Estimated by a model fitted to DFT

Within ML-r²SCAN+rVV10, Fm-3m NaBr(110) on P-4m2 AlInAs2(112) [zincblende (110)] is found to have a work of separation of 0.66 J/m².